Neural-network predictions for real and hypothetical materials (not simulated directly).

When a F6 Mg1 Si1(10-10) slab (P-31c) (from the bulk band edges) is calculated with ML-r²SCAN, the E_vac − E_VBM is 10.98 eV. We ran ML-r2SCAN+rVV10 on the (40-1) surface of ThTe2S6 (C2/m) (from the bulk band edges) and found that its E_vac − E_VBM is 5.84 eV. When the (11-23) surface of Ga2SbAs (R3) (from the bulk band edges) is calculated with ML-r²SCAN, the E_vac − E_VBM is 4.78 eV. We ran ML-HSE on an I4 Sn1 Tl2(1 1 0) slab (Cmmm) (from the bulk band edges) and found that its E_vac − E_VBM is 5.38 eV. We ran ML-r²SCAN on the (110) surface of YRhB2O6 (P-1) (from the bulk band edges) and found that its E_vac − E_VBM is 5.79 eV. When the (121) surface of Rb2PbCl4 (Pbam) (from the bulk band edges) is calculated with ML-HSE, the E_vac − E_VBM is 6.43 eV. When an Au1 Na1 S4(0 1 0) slab (P2/c) (from the bulk band edges) is calculated with ML-HSE, the E_vac − E_VBM is 5.76 eV. When a Ba1 C4 O12 Zn3(01-12) slab (R32) (from the bulk band edges) is calculated with ML-r²SCAN, the E_vac − E_VBM is 6.57 eV.